Machine-learning estimates, not calculations

a film of Au (111) on K (110) was studied in surrogate r²SCAN+rVV10, where its work of separation equals 1.33 J/m².
a film of ThSe₂ (101) on KDyS₂ (101̄4) was studied in surrogate r²SCAN+rVV10, where its work of separation equals 0.4 J/m².
Within surrogate r²SCAN+rVV10, a film of Cu₃Ge (001) on RbTbS₂ (101̄1) (remark: this method failed a lab check: work of separation) is found to have a work of separation of 0.63 J/m².
Within surrogate r²SCAN+rVV10, a film of TiH₂ (112) on CdF₂ (110) (remark: this method failed a lab check: work of separation) is found to have a work of separation of 1.73 J/m².
a film of BaNiO₃ (101̄0) on Ca₂SnO₄ (010) was studied in surrogate r²SCAN+rVV10, where its work of separation equals 1.68 J/m².
a film of ScRh₃ (110) on Al (111) was studied in surrogate r²SCAN+rVV10, where its work of separation equals 4.95 J/m².
Within surrogate r²SCAN+rVV10, TiSi (001) covered by Ni (111) (remark: this method has passed no lab check, and failed one on pairs that react) is found to have a work of separation of 3.85 J/m².
R-3m Pt2Te3(0001) on Fd-3m C(111) was studied in surrogate r²SCAN+rVV10 (remark: this method failed a lab check: work of separation), where its work of separation equals 1.99 J/m².
Within surrogate r²SCAN+rVV10, F-43m AlP(110) on I4/mmm RbAgO(110) is found to have a work of separation of 0.48 J/m².
Within surrogate r²SCAN+rVV10, a film of Cr₃C₂ (001) on Li₂CN₂ (101) (remark: this method failed a lab check: work of separation) is found to have a work of separation of 0.73 J/m².
a film of ThS₂ (011) on TeO₂ (100) was studied in surrogate r²SCAN+rVV10, where its work of separation equals 1.07 J/m².
a film of CuAl₂ (101) on SrSn (001) was studied in surrogate r²SCAN+rVV10, where its work of separation equals 1.39 J/m².
P63/mmc Ru(10-11) on Pnma Sr2Ge(001) was studied in surrogate r²SCAN+rVV10 (remark: this method failed a lab check: work of separation), where its work of separation equals 2.33 J/m².
Pm-3m Ni3Ge(110) on P63/mmc Hf2S(0001) was studied in surrogate r²SCAN+rVV10, where its work of separation equals 5.18 J/m².
Within surrogate r²SCAN+rVV10, Pm-3m NiAl(110) on R-3m BaTiF6(10-10) (remark: this method failed a lab check: work of separation) is found to have a work of separation of 0.37 J/m².
Within surrogate r²SCAN+rVV10, a film of TaAs₂ (101̄) on Ir₂P (111) is found to have a work of separation of 2.27 J/m².
a film of HfIr₃ (111) on LiBr (110) was studied in surrogate r²SCAN+rVV10 (remark: this method failed a lab check: work of separation), where its work of separation equals 0.82 J/m².
HfSi₂ (101) covered by V (110) was studied in surrogate r²SCAN+rVV10 (remark: this method has passed no lab check, and failed one on pairs that react), where its work of separation equals 3.94 J/m².
Within surrogate r²SCAN+rVV10, a film of KPrS₂ (0001) on MgO (100) is found to have a work of separation of 0.22 J/m².
a film of Ge₂As₂Te₅ (0001) on Cs₂ZrCl₆ (111) was studied in surrogate r²SCAN+rVV10, where its work of separation equals 0.23 J/m².
Within surrogate r²SCAN+rVV10, a film of SrRuO₃ (010) on SrNbO₃ (101) is found to have a work of separation of 4.11 J/m².
Within surrogate r²SCAN+rVV10, a film of MnPt (101) on W₅Si₃ (110) is found to have a work of separation of 3.88 J/m².
P63/mmc Os(0001) on Pnma IrGe(101) was studied in surrogate r²SCAN+rVV10, where its work of separation equals 4.17 J/m².
a film of AlSb (111)A on hexagonal CdSe (0001)B was studied in surrogate r²SCAN+rVV10, where its work of separation equals 1.67 J/m².